Learned estimates of DFT results for real and hypothetical materials:

Calculations on the V-Cr-Fe compound V₅CrFe₂ in I4/mmm, tetragonal with ML-r²SCAN yield a ρ(300 K) of 12.3 μΩ·cm.

With ML-GGA-PBEsol, we obtain for AsCsGa₂Sb in Pmmn, orthorhombic a ρ(300 K) of 40.8 μΩ·cm.

With ML-r²SCAN, we obtain for the Ti-Mo-Pd compound TiMoPd₆ in Pmm2, orthorhombic a ρ(300 K) of 34.0 μΩ·cm.

With ML-PBEsol + spin-orbit coupling, we obtain for iron vanadium sulfide (FeV₂S₄) in C2/m, monoclinic a ρ(300 K) of 122 μΩ·cm.

With ML-PBEsol + spin-orbit coupling, we obtain for calcium indium nitride (CaInN) in P4/nmm, tetragonal a ρ(300 K) of 18.3 μΩ·cm.

With ML-r²SCAN, we obtain for the Ca-Fe compound CaFe₅ in P6/mmm, hexagonal a ρ(300 K) of 19.0 μΩ·cm.

Calculations on the Ta-Nb-Cr compound Ta₂Nb₂Cr₃ in P3, trigonal with ML-GGA-PBEsol yield a ρ(300 K) of 24.4 μΩ·cm.

Calculations on zirconium oxide (Zr₂O) in P6₃/mmc, hexagonal with ML-r²SCAN yield a ρ(300 K) of 47 μΩ·cm.